These notes report only estimates from a machine-learned model of what the named methods would give, not calculations or measurements. Some random noise has been added.

We report the ML-r2SCAN work of adhesion (energy per area to part the interface into relaxed surfaces, leaving the impurity where the energy is lower) for O-ended PtCoO2(0001) (delafossite structure) covered first with 0.57 ML of H and then with Ir(111) (remark: not checked against measurements) as about 0.4 J/m2.
The ML-r2SCAN prediction for the relaxed separation work (lower of the values for leaving the impurity on the film or on the substrate) of In(101) on TaN(110) (rock salt structure) with Al at an areal density of 2.8 nm^-2 between them (remark: not checked against measurements) is 1.5 J/m2.
Entry for the Cr(110)/ZrO2(111) (baddeleyite structure) stack with O at 0.50 monolayer coverage between the layers (remark: not checked against measurements): ML-r2SCAN work of separation (relaxed, with the impurity staying on whichever surface gives the lower energy) = 1.3 J/m².
For Rh(111) bonded to Si3N4(0001) (α-silicon nitride structure) with B at 1.9 atoms per nm² in between (remark: not checked against measurements), the relaxed work of separation (cost per unit area of detaching the film, with the impurity on the more favourable face) at the ML-r2SCAN level of theory is 2.1 J/m2.
For the relaxed interfacial work of separation of an interface holding H at an areal density of 6.6 nm^-2 between Sn(100) and Ta-ended Ta2N(0001) (ε-Fe2N structure) (remark: not checked against measurements), ML-r2SCAN yields 2.0 J/m2.
What does ML-r2SCAN give for the relaxed work of separation (cost per unit area of detaching the film, with the impurity on the more favourable face) of the Sn(100)-on-VC(001) (rock salt structure) interface carrying 1.0e15 atoms/cm² of P (remark: not checked against measurements)? about 0.06 J/m².
In the ML-r2SCAN+rVV10 description of TaB(111) (CrB structure) covered first with an amount of Cr equivalent to 1.25 ML and then with Ga(010) (remark: this method has passed no lab check, and failed one on pairs that react), the interfacial work of separation is 4.1 J/m².
